Estimated by a model fitted to DFT

We ran ML-HSE06 on C on O's site next to Cd on Hf's site in zircon-type HfSiO4 and found that its energy lowering upon pairing, C_O(+6) + Cd_Hf(-2) → C_O–Cd_Hf(+4) is 4.08 eV.
We ran ML-predicted HSE06 on the Sc-on-Ga substitution in the first coordination shell of the In_Ga substitutional defect in β-Ga2O3 and found that its binding energy for In_Ga(0) + Sc_Ga(0) → In_Ga–Sc_Ga(0) is 0.01 eV.
When F migration by the vacancy mechanism in Si (Fd-3m) (diamond-cubic, on Si's site, paired with a vacancy of Si, charge -1) is calculated with ML-predicted r2SCAN, the migration barrier is 1.85 eV.
When the Cl_O substitutional defect directly beside substitutional P on the Zr site in monoclinic ZrO2 (P21/c) is calculated with estimated HSE06, the charge-conserving binding energy for Cl_O(+1) + P_Zr(+1) → Cl_O–P_Zr(+2) is 1.06 eV.
We ran estimated HSE06 on a Nb_Al substitution beside substitutional Na on the Al sublattice in theta-Al2O3 and found that its energy lowering upon pairing, Na_Al(-2) + Nb_Al(+2) → Na_Al–Nb_Al(0) is 2.22 eV.
When the nearest-neighbour pair of Y at a site normally held by Ga and a single Fe atom replacing Ga in wurtzite GaN is calculated with ML-HSE06, the binding energy of the 0 complex is 0.07 eV.
We ran ML-estimated HSE06 on the C_O-W_Hf complex in HfO2 (Pca21) and found that its binding energy when E_F lies at the host's own trapped hole's level is -1.83 eV.
We ran surrogate HSE06 on the Re_C-S_C pair in 3C-SiC (F-43m) and found that its reaction energy gain for Re_C(+3) + S_C(+2) → Re_C–S_C(+5) is -2.21 eV.
When Na on the Zn sublattice adjacent to an extra K atom between lattice sites in wurtzite ZnO (P63mc) is calculated with ML-HSE06, the binding energy for E_F pinned at the conduction band's bottom is 0.69 eV.
When Cu(i)(0) in BAs (F-43m) (zinc-blende) is calculated with surrogate HSE06, the migration energy is 1.09 eV.
We ran ML-estimated r2SCAN on B_int in the -1 charge state in Cu2O (cuprite) and found that its long-range migration barrier is 1.22 eV.
We ran surrogate HSE06 on Li on In's site next to Sn on In's site in bixbyite In2O3 (Ia-3) and found that its binding energy (Fermi level at the conduction band's bottom) is 0.87 eV.